Estimated by a model fitted to DFT

Calculations on the v_O–Cr_i complex in low quartz (silicon(IV) oxide) with estimated HSE06 (remark: shallow levels aren't counted) yield an acceptor ionization energy (0/-) of 7.1 eV.